Estimates for ideal, clean interfaces

With estimated r2SCAN+rVV10, we obtain for cubic Ir(110) with a rhombohedral Pd₂₀Te₇(112̄0) overlayer a W_sep of 3.74 J/m^2. Calculations on orthorhombic Ni₃B(001) with a hexagonal NbGe₂(101̄0) overlayer with estimated r2SCAN+rVV10 yield a W_sep of 4.2 J/m^2. Calculations on tetragonal Cu₂HgSiTe₄(110) with an orthorhombic RbO(001) overlayer with estimated r2SCAN+rVV10 yield a W_sep of 0.47 J/m^2. With estimated r2SCAN+rVV10, we obtain for hexagonal CdS(101̄0) with a tetragonal Sr₂Nb₅O₉(001) overlayer (remark: this method failed a lab check: work of separation) a W_sep of 1.05 J/m^2. With estimated r2SCAN+rVV10, we obtain for cubic C(100) with a cubic Nb₃Au(100) overlayer (remark: this method failed a lab check: work of separation) a W_sep of 5.21 J/m^2. Calculations on trigonal Cs₂PtC₂(101̄0) with a tetragonal TmOI(001) overlayer with estimated r2SCAN+rVV10 yield a W_sep of 0.32 J/m^2. With estimated r2SCAN+rVV10, we obtain for hexagonal Ti(101̄0) with a tetragonal BaNb₇O₉(001) overlayer a W_sep of 2.93 J/m^2. Calculations on trigonal Mg₃Nb₆O₁₁(0001) with a cubic SnF₃(111) overlayer with estimated r2SCAN+rVV10 yield a W_sep of 1.85 J/m^2. With estimated r2SCAN+rVV10, we obtain for tetragonal MoO₂(001) with a cubic Sc₃InN(100) overlayer a W_sep of 3.06 J/m^2. With estimated r2SCAN+rVV10, we obtain for monoclinic InTaO₄(010) with a cubic VIr₃(111) overlayer (remark: this method failed a lab check: work of separation) a W_sep of 1.99 J/m^2. With estimated r2SCAN+rVV10, we obtain for P4/mbm Mo3B2(100) on F-43m ZnTe(110) (remark: this method failed a lab check: work of separation) a W_sep of 2.18 J/m^2. With estimated r2SCAN+rVV10, we obtain for the Nb(110)/B-terminated TiB₂(0001) interface (remark: this method has passed no lab check, and failed one on pairs that react) a W_sep of 6.96 J/m^2.